{"compound": "two-layer Pd₂SbTe₂ slab", "method": "ML-r2SCAN+rVV10", "remark": "this method failed a lab check", "work of adhesion (Wad) [J/m2]": 0.591}
{"compound": "two-layer AlSiTe₃ slab", "method": "ML-r2SCAN+rVV10", "remark": "this method failed a lab check", "work of adhesion (Wad) [J/m2]": 0.246}
{"compound": "two-layer Zn₂Al₂S₅ slab", "method": "ML-r2SCAN+rVV10", "remark": "this method failed a lab check", "work of adhesion (Wad) [J/m2]": 0.412}
{"compound": "two-layer CoNiS₄ slab", "method": "ML-r2SCAN+rVV10", "remark": "this method failed a lab check", "work of adhesion (Wad) [J/m2]": 0.791}
{"compound": "two-layer CoSnTe₄ slab", "method": "ML-r2SCAN+rVV10", "remark": "this method failed a lab check", "work of adhesion (Wad) [J/m2]": 0.504}
{"compound": "two-layer Mo₅Se₂Te₄ slab", "method": "ML-r2SCAN+rVV10", "remark": "this method failed a lab check", "work of adhesion (Wad) [J/m2]": 0.345}
{"compound": "two-layer Sr₃Co₂O₅Br₂ slab", "method": "ML-r2SCAN+rVV10", "remark": "this method failed a lab check", "work of adhesion (Wad) [J/m2]": 0.315}
{"compound": "two-layer Pb₅Se₂I₆ slab", "method": "ML-r2SCAN+rVV10", "remark": "this method failed a lab check", "work of adhesion (Wad) [J/m2]": 0.219}
{"compound": "two-layer Li₂Pt(OH)₆ slab", "method": "ML-r2SCAN+rVV10", "remark": "this method failed a lab check", "work of adhesion (Wad) [J/m2]": 0.720}
{"compound": "two-layer NiI₂ slab", "method": "ML-r2SCAN+rVV10", "remark": "this method failed a lab check", "work of adhesion (Wad) [J/m2]": 0.228}
{"compound": "bilayer MnI2", "method": "ML-r2SCAN+rVV10", "remark": "this method failed a lab check", "work of adhesion (Wad) [J/m2]": 0.198}
{"compound": "two-layer Te₂Se slab", "method": "ML-r2SCAN+rVV10", "remark": "this method failed a lab check", "work of adhesion (Wad) [J/m2]": 0.334}
{"compound": "two-layer SrHI slab", "method": "ML-r2SCAN+rVV10", "remark": "this method failed a lab check", "work of adhesion (Wad) [J/m2]": 0.251}
{"compound": "bilayer SnTe2", "method": "ML-r2SCAN+rVV10", "remark": "this method failed a lab check", "work of adhesion (Wad) [J/m2]": 0.323}
{"compound": "two-layer PtNbSe₄ slab", "method": "ML-r2SCAN+rVV10", "remark": "this method failed a lab check", "work of adhesion (Wad) [J/m2]": 0.362}
{"compound": "two-layer LaAsSe₃ slab", "method": "ML-r2SCAN+rVV10", "remark": "this method failed a lab check", "work of adhesion (Wad) [J/m2]": 0.315}